Machine-learning estimates, not calculations

When the -1 state of vacancy-mediated As_Si (V_Si partner) in SiC (3C) is calculated with ML-predicted HSE06, the energy barrier for diffusion (excluding formation) is 4.17 eV.